Crystal	Symmetry	Functional	Vacuum work function [eV]
MgZr2Ga2(010) surface	Cm	ML-r²SCAN	4.00